Machine-learning estimates for possibly hypothetical materials (not first-principles results)

ML-HSE06 + spin-orbit coupling run on In0.125Al0.6875Ga0.1875N/GaN on AlN(0001) (remark: this method failed a lab check) finished: ΔE_c (second layer relative to the first layer) = -0.33 eV
ML-r²SCAN run on KInAs4 (No. 43), neutral In vacancy, In-rich limit finished: defect formation enthalpy ΔH_f = 2.60 eV
ML-r²SCAN run on KSi2TeAsSe3 (No. 2), neutral Se vacancy, Se-rich limit finished: defect formation enthalpy ΔH_f = 1.64 eV
ML-r2SCAN+rVV10 run on GeO2(10-10) [P3_121] covered by K2S(110) [Fm-3m] (remark: this method failed a lab check) finished: work of separation W_sep = 1.44 J/m²